# Approximate values from a learned model

c-BN(001) covered by CuAl / ML-DFT-r2SCAN / interfacial energy γ 3.20 J/m2